| formula | symmetry | theory | average electron effective mass [mₑ] |
|---|---|---|---|
| C₈H₁₀V₆O₂ | P2₁/c | ML-r2SCAN+rVV10 | 4 |
| KAc3GeTe3 | I4132 | ML-r2SCAN+rVV10 | 0.4 |
| BaMnAsF | P-42m | ML-r2SCAN | 1.7 |
| Sr₂ZnRhO₆ | P2₁/c | ML-r2SCAN | 2.0 |
| KAgYI5 | C2/c | ML-r2SCAN+rVV10 | 1.0 |
| Ra2CeReO6 | C2/m | ML-r2SCAN+U | 7 |
| Ag₃H₂₁C₃₀N₆O₂₀ | C2/m | ML-r2SCAN+rVV10 | 5 |
| Si₅H₆F₆O₂ | P1 | ML-r2SCAN+rVV10 | 1.7 |
| BaSO₄ | C2/c | ML-r2SCAN | 0.5 |
| Bi₈VSb₇O₃₂ | P-1 | ML-r2SCAN | 4 |
| K3BeReTeO8 | P1 | ML-r2SCAN | 7 |
| AcLa₃PuSe₂O₁₄ | P2₁/c | ML-r2SCAN | 20 |
| C11H12Br2O9 | P-1 | ML-r2SCAN+rVV10 | 8 |
| Bi₄H₁₀MgN₂Br₁₀ | C2/c | ML-r2SCAN+rVV10 | 0.8 |
| NaInO3 | R-3 | ML-r2SCAN | 0.5 |
| C10H24CoN2O16Te2 | P-1 | ML-r2SCAN+U+rVV10 | 6 |
| Zn2GeO3 | C2/c | ML-r2SCAN | 0.7 |
| (Zn6H12N10)Cl2 | P-1 | ML-r2SCAN+rVV10 | 0.5 |
| Fr2SrMnCl6 | Fm-3m | ML-r2SCAN+U+rVV10 | 1.4 |
| CsAgF₆ | R-3 | ML-r2SCAN | 14 |
| Fr₂LaSiN₂F₇ | R3 | ML-r2SCAN | 11 |
| BaZr(PO₄)₂ | P2₁ | ML-r2SCAN+rVV10 | 5 |
| Tl₃Mo₃O₇F₇ | P6₃mc | ML-r2SCAN | 9 |
| Ca₃Co₄V₆O₂₄ | P-1 | ML-r2SCAN+U | 14 |